Y3SbO3 (C2/m) | ML-r2SCAN | electron effective mass m*: 2.70 m0
triclinic C$_{16}$H$_{12}$BrNO$_{3}$ (P-1) | ML-r²SCAN+rVV10 | electron effective mass m*: 7.8 m0
triclinic Al1 Ga1 Mn1 Te4 (P-1) | ML-r²SCAN+rVV10 | electron effective mass m*: 0.53 m0
CaFeGe4O10 (P4/ncc) | ML-r²SCAN+U | electron effective mass m*: 0.41 m0
LiLaP4O12 (P-31c) | ML-r2SCAN | electron effective mass m*: 25.5 m0
tetragonal ZnH$_{14}$C$_{8}$Br$_{2}$N$_{6}$O$_{4}$ (I-42m) | ML-r²SCAN+rVV10 | electron effective mass m*: 5.1 m0
rhombohedral As1 Cr1 O4 Sn1 (R-3m) | ML-r²SCAN+rVV10 | electron effective mass m*: 1.11 m0
triclinic Fe3 H18 N4 O18 Ta12 (P-1) | ML-r²SCAN+U+rVV10 | electron effective mass m*: 3.6 m0
rhombohedral Br8 K3 Li3 Mg1 (R-3m) | ML-r²SCAN+rVV10 | electron effective mass m*: 0.39 m0
triclinic Cl5 V1 (P-1) | ML-r²SCAN+rVV10 | electron effective mass m*: 4.4 m0
Zr2TiV2O11 (P42/mnm) | ML-r²SCAN+rVV10 | electron effective mass m*: 1.67 m0
monoclinic O28 Si8 Ti7 V1 (C2) | ML-r²SCAN+U | electron effective mass m*: 21.7 m0
tetragonal Ba3 Br4 F4 Pb1 (P4mm) | ML-r2SCAN | electron effective mass m*: 0.67 m0
GdScSi2O7 (C2) | ML-r2SCAN | electron effective mass m*: 14.9 m0
triclinic As1 Ge3 H11 N6 O3 Se2 (P-1) | ML-r²SCAN+rVV10 | electron effective mass m*: 0.99 m0
orthorhombic Cu1 K1 Se3 Th1 (Cmcm) | ML-r2SCAN | electron effective mass m*: 1.04 m0
monoclinic Ca2 Cu3 Eu3 F7 Se3 (P2) | ML-r2SCAN | electron effective mass m*: 0.48 m0
trigonal Br7 H1 Ta3 (P3m1) | ML-r²SCAN+rVV10 | electron effective mass m*: 4.7 m0
monoclinic Cl2 F1 Li1 Mn1 (P2$_{1}$) | ML-r²SCAN+U+rVV10 | electron effective mass m*: 4.1 m0
Cr4PaF12 (P2/c) | ML-r²SCAN+U | electron effective mass m*: 12.9 m0
LaAg3Al4O12 (Im-3) | ML-r2SCAN | electron effective mass m*: 5.7 m0
triclinic Ac2 Cd1 Na1 O5 Rb1 (P1) | ML-r2SCAN | electron effective mass m*: 0.47 m0
Ag2BiSbS4 (Imma) | ML-r2SCAN | electron effective mass m*: 0.254 m0
rhombohedral Ag4 C6 O12 Ru1 (R-3) | ML-r2SCAN | electron effective mass m*: 2.47 m0
monoclinic Ag1 Ba2 S4 Sc1 (P2$_{1}$/c) | ML-r²SCAN+rVV10 | electron effective mass m*: 1.14 m0
rhombohedral Br3 K1 Sn1 (R3c) | ML-r²SCAN+rVV10 | electron effective mass m*: 0.84 m0
Li5AsH2 (Cmmm) | ML-r²SCAN+rVV10 | electron effective mass m*: 0.37 m0
monoclinic Co1 La2 O6 Zr1 (P2$_{1}$/c) | ML-r²SCAN+U | electron effective mass m*: 12.8 m0
rhombohedral Br12 Ca7 Te1 (R-3m) | ML-r²SCAN+rVV10 | electron effective mass m*: 0.84 m0
ScInAg2SnS6 (Imm2) | ML-r²SCAN+rVV10 | electron effective mass m*: 0.239 m0
monoclinic Cl2 Gd1 Sb1 Te2 (C2/m), carriers: electrons | ML-HSE06 with spin-orbit coupling where it matters, over all directions | electron effective mass m*: 0.40 m0
triclinic K17 N1 O2 Pb20 (P1) | ML-r²SCAN+rVV10 | electron effective mass m*: 0.96 m0